These calculated values have been blurred a little, so none is exact

C on O's site next to interstitial Li in monoclinic HfO2 (P21/c) was studied in approximate HSE06 (remark: at or just beyond a band edge in HSE06), where its (1-/3-) level relative to the valence band maximum equals 5.54 eV.
Within approximate r2SCAN, gallium diffusing interstitially in indium oxide (Ia-3, #206) (bixbyite, 3+ charge state) is found to have a three-dimensional migration energy of 1.16 eV.
Within approximate HSE06, a sulfur-on-oxygen substitution neighboring a zinc-site vacancy in wurtzite zinc oxide (P63mc, #186) (remark: S_O–v_Zn can rearrange into a lower defect) is found to have a (1+/0) level relative to the valence band maximum of 0.92 eV.
Within approximate HSE06, a tin substitutional neighboring interstitial silicon in diamond cubic silicon (Fd-3m, #227) is found to have an E_b ((Sn_Si–Si_i)[1-] formed from Sn_Si[0] + Si_i[1-], energy released on pairing) of 0.11 eV.
Within approximate HSE06, aluminum diffusing interstitially in silicon nitride (P63/m, #176) (β-phase, 3+ charge state) is found to have a migration barrier E_m in the [0 0 1] direction of 0.02 eV.
Within approximate HSE06, an aluminum-on-silicon substitution neighboring a nitrogen-on-oxygen substitution in hafnon (hafnium silicate) (remark: the host may rearrange around Al_Si–N_O(+2)) is found to have a (3+/2+) level relative to the valence band maximum of 1.99 eV.
A germanium-on-gallium substitution neighboring interstitial nitrogen in wurtzite gallium nitride (P63mc, #186) was studied in approximate HSE06, where its E_b (neutral defects, energy released on pairing) equals 1.47 eV.
Within approximate HSE06, a carbon-on-nitrogen substitution neighboring a lithium-on-aluminum substitution in wurtzite aluminum nitride (remark: C_N–Li_Al(+5) can rearrange into a lower defect; C_N–Li_Al(+5) may not be converged; C_N–Li_Al can rearrange into a lower defect; C_N(+4) may not be converged) is found to have an E_b ((C_N–Li_Al)[5+] formed from C_N[4+] + Li_Al[1+], energy released on pairing) of 6.43 eV.
Within approximate HSE06, the sulfur–vacancy pair moving on the oxygen sublattice in alumina (R-3c, #167) (corundum, neutral charge state) (remark: At the highest saddle the closed shell isn't the lowest electronic state) is found to have a migration barrier within the (0 0 1) plane of 5.04 eV.
An aluminum-on-zirconium substitution neighboring a tantalum-on-zirconium substitution in monoclinic zirconia (P21/c, #14) was studied in approximate HSE06, where its E_b ((Al_Zr–Ta_Zr)[0] formed from Al_Zr[1-] + Ta_Zr[1+], energy released on pairing) equals 0.54 eV.
Within approximate HSE06, antimony diffusing interstitially in scandium oxide (Ia-3, #206) (bixbyite, 5+ charge state) (remark: r2SCAN's barrier changed by +0.54 eV from the smaller supercell to the larger, so it may not be converged in the cell's size) is found to have a three-dimensional migration energy of 3.23 eV.
The nickel–vacancy pair moving on the beryllium sublattice in beryllium oxide (P63mc, #186) (wurtzite, 2- charge state, unpaired electrons: 2) was studied in approximate r2SCAN, where its migration barrier within the (0 0 1) plane equals 2.02 eV.
Within approximate HSE06, a boron-on-gallium substitution neighboring a selenium-on-arsenic substitution in ZB gallium arsenide is found to have an E_b (neutral defects, energy released on pairing) of -0.16 eV.
Cl on C's site next to interstitial H in 4H-SiC (P63mc) was studied in approximate HSE06 (remark: Cl_C–H_i(+4) may not be converged), where its (4+/2+) level relative to the valence band maximum equals 0.1 eV.
Within approximate HSE06, a silicon-on-indium substitution neighboring a tin-on-indium substitution in zinc blende indium phosphide (F-43m, #216) is found to have an E_b (neutral defects, energy released on pairing) of -0.21 eV.
Within approximate HSE06, a magnesium-on-titanium substitution neighboring an yttrium-on-titanium substitution in anatase titanium dioxide (I41/amd, #141) is found to have an E_b ((Mg_Ti–Y_Ti)[1-] formed from Mg_Ti[0] + Y_Ti[1-], energy released on pairing) of 0.21 eV.
Within approximate r2SCAN, As migration by the interstitial mechanism in GeO2 (P42/mnm) (rutile, charge +5) is found to have a migration barrier E_m in the [1 0 0] direction of 1.15 eV.
Within approximate HSE06, Ge on Ga's site next to Sn on Ga's site in beta-Ga2O3 (C2/m) is found to have an E_b (neutral defects, energy released on pairing) of -0.49 eV.
Within approximate HSE06, a niobium-on-tin substitution neighboring a tin-site vacancy in tetragonal rutile tin dioxide (remark: Nb_Sn–v_Sn can rearrange into a lower defect) is found to have a (2-/3-) level relative to the valence band maximum of 2.08 eV.
Within approximate HSE06, Mg on Al's site next to N on O's site in rhombohedral LaAlO3 (R-3c) is found to have a (1-/2-) level relative to the valence band maximum of 2.53 eV.
The nitrogen–vacancy pair moving on the carbon sublattice in carbon (Fd-3m, #227) (diamond-cubic, 1- charge state, unpaired electrons: 2) was studied in approximate r2SCAN (remark: If the spin changes on the way, to 0 unpaired electrons, the barrier in r2SCAN could be as low as 5.76 eV; If the spin changes on the way, to 0 unpaired electrons, the barrier in HSE06 could be as low as 6.05 eV, or lower if opposite spins part), where its three-dimensional migration energy equals 6.62 eV.
Within approximate HSE06, nitrogen on the oxygen site in sinoite (disilicon dinitride oxide) is found to have a (0/1-) level relative to the valence band maximum of 2.24 eV.
Within approximate HSE06, a fluorine-on-oxygen substitution neighboring an yttrium-on-hafnium substitution in ordered Hf0.5Zr0.5O2 (Pc, #7) (modeled as an ordered alloy) is found to have a (1+/0) level relative to the valence band maximum of 0.49 eV.
Within approximate r2SCAN, fluorine diffusing interstitially in IGZO (P2/m, #10) (ordered crystalline, 1- charge state) is found to have a migration barrier E_m in the [0 1 0] direction of 0.71 eV.
Within approximate HSE06, a boron-on-germanium substitution neighboring an antimony-on-silicon substitution in zinc blende Si0.5Ge0.5 (modeled as an ordered alloy) is found to have an E_b (E_F at midgap, energy released on pairing) of 0.59 eV.
Tantalum diffusing interstitially in gallium phosphide (F-43m, #216) (zinc-blende, 2+ charge state, unpaired electrons: 3) was studied in approximate r2SCAN (remark: If the spin changes on the way, to 1 unpaired electrons, the barrier in r2SCAN could be as low as 1.89 eV; If the spin changes on the way, to 1 unpaired electrons, the barrier in HSE06 could be as low as 2.06 eV), where its three-dimensional migration energy equals 2.4 eV.
The rhenium–vacancy pair moving on the nickel sublattice in nickel disilicide (Fm-3m, #225) (fluorite-type) was studied in approximate r2SCAN (remark: The final single points moved r2SCAN's barrier by +0.30 eV, so it depends on the k-points, or on which electronic state a run finds; In r2SCAN the search met a form with two or more host atoms on other elements' sites, 2.6 eV under the path's top; The r2SCAN search in 96 sites also met a path whose top is at only about 2.8 eV), where its three-dimensional migration energy equals 4.88 eV.
Mg on Si's site next to interstitial F in alpha-quartz SiO2 (P3221) was studied in approximate HSE06 (remark: Mg_Si–F_i(0) can rearrange into a lower defect; Mg_Si–F_i can rearrange into a lower defect; the host may rearrange around Mg_Si(0); F_i can rearrange into a lower defect), where its E_b ((Mg_Si–F_i)[0] formed from Mg_Si[0] + F_i[0], energy released on pairing) equals 2.1 eV.
A magnesium-on-boron substitution neighboring a nitrogen-site vacancy in c-boron nitride was studied in approximate HSE06, where its (1+/0) level relative to the valence band maximum equals 1.11 eV.
Within approximate HSE06, a phosphorus-on-silicon substitution neighboring a silicon-site vacancy in zirconium silicate (I41/amd, #141) (remark: P_Si–v_Si can rearrange into a lower defect; v_Si can rearrange into a lower defect) is found to have an E_b (E_F at midgap, energy released on pairing) of 1.28 eV.
Sodium diffusing interstitially in zinc sulfide (F-43m, #216) (zinc-blende, 1+ charge state) was studied in approximate r2SCAN, where its three-dimensional migration energy equals 1.24 eV.